ordered Sr₀.₈Ca₀.₂Te (R-3m, no. 166) by ML-r2SCAN and r2SCAN+rVV10 → static relative permittivity 10.5
copper(II) pyrovanadate (Cu₂V₂O₇) (C2/c, no. 15) by ML-r2SCAN and HSE06 → static relative permittivity 8.5
CdCa₄Te₅ (P3m1, no. 156) by ML-HSEsol → static relative permittivity 7.6
CrMnZr₂Ge₂O₁₂ (P-1, no. 2) by ML-r2SCAN+U and HSE06 → static relative permittivity 20.6
Li2CePuHf2S8 (C2) by ML-r2SCAN and r2SCAN+rVV10 → static relative permittivity 18.3
Ca3Nb6Cd2O14 (Cmm2) by ML-r²SCAN → static relative permittivity 16.0
AgTbBaTe₃ (Cmcm, no. 63) by ML-r2SCAN and r2SCAN+rVV10 → static relative permittivity 15.8
Ca2Ga2O5 (P212121) by ML-r²SCAN → static relative permittivity 11.7
CdBa₃B₈O₁₆ (P-4n2, no. 118) by ML-r²SCAN → static relative permittivity 7.8
WAc₂O₆ (P2₁2₁2₁, no. 19) by ML-r²SCAN → static relative permittivity 22.1
TiBaK₂S₅ (P2₁, no. 4) by ML-r2SCANh → static relative permittivity 10.4
Co₄SrBa₃C₈O₂₄ (Pm, no. 6) by ML-HSE06 → static relative permittivity 8.8
ZnMg(HfO3)2 (R-3c) by ML-r²SCAN → static relative permittivity 20.5
Al8CON6 (Pmn21) by ML-r2SCAN+U and HSE06 → static relative permittivity 8.1
Fe₄Mn₄Si₃GeO₁₆ (Pnma, no. 62) by ML-r2SCAN+U, with HSE06's ε∞ → static relative permittivity 10.5
ZnTl₂TiSb₆Te₄S₉ (R-3m, no. 166) by ML-r2SCAN+rVV10, with PBEsol+U's ε∞ → static relative permittivity 127
ScSr₃As₃ (Cmce, no. 64) by ML-r2SCAN and r2SCAN+rVV10 → static relative permittivity 15.2
BiCa₂SbO₆ (P1, no. 1) by ML-r2SCANh → static relative permittivity 18.1
Bi₂ScO₄Br (P4/mmm, no. 123) by ML-r²SCAN → static relative permittivity 27.0
La3SbO3 (C2/m) by ML-r²SCAN → static relative permittivity 27.0
RbNaGeSeN2O11 (C2/m) by ML-r²SCAN → static relative permittivity 6.03
K₂Sc₃O₈ (C2/m, no. 12) by ML-HSE06 → static relative permittivity 10.2
TbFrSiTe₄ (P2₁2₁2₁, no. 19) by ML-r2SCAN and r2SCAN+rVV10 → static relative permittivity 10.5
BiYSr₂Se₅ (P-1, no. 2) by ML-HSEsol → static relative permittivity 22.0